Learned estimates of DFT results for real and hypothetical materials (not first-principles results)

With ML-r2SCAN+rVV10, we obtain for As2 Cd1 Cs4 (R-3m) a hole effective mass along the c axis of 1.5 m_e.